Surrogate-model predictions

[surrogate r2SCAN+rVV10] tetragonal NbPd3(101)/rhombohedral Bi2Te2Se(0001) interface (remark: this method failed a lab check: work of separation): work of separation = 1.9 J/m^2
[surrogate r2SCAN+rVV10] L12 ScRh3(111)/hexagonal NbN(10-10) interface: work of separation = 3.1 J/m^2
[surrogate r2SCAN+rVV10] P-3m1 ZrTe2(0001) on Pc Ag2ZnSiO4(010) (remark: this method failed a lab check: work of separation): work of separation = 0.5 J/m^2
[surrogate r2SCAN+rVV10] B2 TiTc(100)/cubic GeTe(111) interface (remark: this method failed a lab check: work of separation): work of separation = 3 J/m^2
[surrogate r2SCAN+rVV10] orthorhombic IrGe(011)/D03 LaMg3(100) interface: work of separation = 2.9 J/m^2
[surrogate r2SCAN+rVV10] tetragonal V3B2(100)/cubic RuAl(100) interface: work of separation = 7.8 J/m^2
[surrogate r2SCAN+rVV10] P63/mcm Ti5Si3(0001) on Pm-3m Ba3SnO(111): work of separation = 2.1 J/m^2
[surrogate r2SCAN+rVV10] trigonal Ni2In3(0001)/rhombohedral InSe(0001) interface (remark: this method failed a lab check: work of separation): work of separation = 0.4 J/m^2
[surrogate r2SCAN+rVV10] P63/mmc VP(10-10) on C2/c LaNbO4(110) (remark: this method failed a lab check: work of separation): work of separation = 0.5 J/m^2
[surrogate r2SCAN+rVV10] half-Heusler TmNiSb(110)/tetragonal MgF2(110) interface: work of separation = 1.1 J/m^2
[surrogate r2SCAN+rVV10] cubic FeCo(110)/rock-salt TbAs(100) interface: work of separation = 2.4 J/m^2
[surrogate r2SCAN+rVV10] L21 Co2FeGa(100)/hexagonal TaSi2(10-10) interface: work of separation = 4.5 J/m^2